ML estimates

According to ML-HSE06 + spin-orbit coupling, In0.5Ga0.5P/In0.125Al0.875As on GaAs(110) (remark: this method failed a lab check) has a CBO (In0.125Al0.875As − In0.5Ga0.5P) of -0.06 eV.
According to ML-HSE06 + spin-orbit coupling, the Ge/In0.5Ga0.5As0.8125P0.1875 heterojunction grown on GaAs(001) (remark: this method failed a lab check) has a CBO (In0.5Ga0.5As0.8125P0.1875 − Ge) of -0.22 eV.
According to ML-HSE06 + spin-orbit coupling, the In0.6875Al0.3125As0.875P0.125/MgSe heterojunction grown on InP(001) (remark: this method failed a lab check) has a CBO (MgSe − In0.6875Al0.3125As0.875P0.125) of 0.67 eV.
At the ML-HSE06 + spin-orbit coupling level, the Ga0.6875Al0.3125As/In0.75Al0.125Ga0.125P heterojunction grown on Zn0.4375Mg0.5625S(110) (remark: this method failed a lab check) shows a CBO (In0.75Al0.125Ga0.125P − Al0.3125Ga0.6875As) of -0.29 eV.
According to ML-HSE06 + spin-orbit coupling, the In0.875Ga0.125As0.3125P0.6875/In0.0625Al0.9375As0.4375Sb0.5625 heterojunction grown on InP(001) (remark: this method failed a lab check) has a CBO (In0.0625Al0.9375As0.4375Sb0.5625 − In0.875Ga0.125As0.3125P0.6875) of 0.77 eV.
According to ML-HSE06 + spin-orbit coupling, Al0.9375Ga0.0625As/In0.9375Ga0.0625P on MgS(110) (remark: this method failed a lab check) has a CBO (In0.9375Ga0.0625P − Al0.9375Ga0.0625As) of -0.27 eV.
According to ML-HSE06 + spin-orbit coupling, the Ga0.1875In0.8125As/GaSb0.1875As0.8125 heterojunction grown on GaAs(001) (remark: this method failed a lab check) has a CBO (GaAs0.8125Sb0.1875 − In0.8125Ga0.1875As) of 0.54 eV.
At the ML-HSE06 + spin-orbit coupling level, the AlAs/In0.75Ga0.25As0.0625P0.9375 heterojunction grown on GaAs(110) (remark: this method failed a lab check) shows a CBO (In0.75Ga0.25As0.0625P0.9375 − AlAs) of -0.15 eV.